Estimates, from a fitted model

For each compound: ML-estimated lattice part of the thermal conductivity [W/(m K)]; ML-estimated volume per atom [Å³]; ML-estimated formation enthalpy [eV atom⁻¹]; ML-estimated Debye temperature [K]
Rb2Cl0.06F2.94Te6, 0.68 29.8 -1.23 150
CuIn$_{0.76}$Ga$_{0.24}$Te$_{2}$, 3.65 28.9 -0.34 200
K$_{2}$GeNi$_{4}$ (P2$_{1}$/c), 2.87 21.2 -0.14 220
N$_{36}$Al$_{5}$Ni$_{8}$, 13.4 13.53 0.24 410
Ni0.85Co0.9Rh0.1Sb, 2.79 14.90 -0.21 330
SrMg3Be2P4, 4.72 18.90 -0.83 480
In$_{8}$S$_{2.73}$Te$_{12.27}$, 0.92 31.9 -0.38 160
Ca$_{0.98}$Mo$_{4}$Ga$_{7.3688}$Si$_{4.7112}$, 3.68 15.90 -0.35 430
Ta$_{7}$La, 8.2 20.2 0.05 220
CdSe$_{0.02}$S$_{0.98}$, 9.6 25.1 -0.78 220
CsHoSiO4, 2.03 16.00 -3.32 350
Mg$_{2}$YSb$_{2}$, 4.50 27.5 -0.79 280
CeGa2.4Bi0.6Pd2, 2.33 19.38 -0.77 240
VYSi$_{2}$Te$_{6}$, 1.38 29.2 -0.62 190
EuAg$_{0.25}$Cu$_{0.75}$Sb (P6$_{3}$/mmc), 1.61 25.5 -0.79 220
Ba0.94Fe2Sb12.08Ru2, 1.80 23.6 -0.27 280
NbIRh2, 4.42 18.15 -0.45 210
Ta$_{0.81}$Co$_{0.97}$Ir$_{0.03}$Sb, 2.86 17.74 -0.32 330
HgTlSe$_{3}$Te, 0.53 28.9 -0.19 130
Ru0.26Co0.74PdSb6 (Im-3), 1.88 23.8 -0.21 240
InSbS, 2.17 26.9 -0.45 190
Ti2Ni2InSb, 6.9 17.22 -0.57 380
Sr$_{3}$SiS, 1.28 31.4 -1.16 270
Rh$_{2}$CrAl, 10.7 13.57 -0.57 410
CuErBaTe$_{3}$ (Cmcm), 1.20 30.3 -1.39 180
Cu2SnV, 2.90 14.58 -0.04 260
Bi$_{2}$FeTe, 1.33 27.3 -0.09 130
MgCuTe (Pnma), 1.52 21.2 -0.53 260
GeRhF, 6.1 14.02 -1.35 340
Nb$_{0.8}$Co$_{0.3}$Rh$_{0.7}$Sb, 3.69 18.95 -0.49 310
ZnLuRbTe$_{3}$, 0.95 33.5 -1.18 150
Al$_{2}$Ni$_{5}$, 11.2 11.50 -0.45 460